Values estimated by a neural network

crystal	space group	theory	modulus of rigidity [GPa]
AgMgHgAlO4	P2/m	ML-DFT (r2SCAN)	42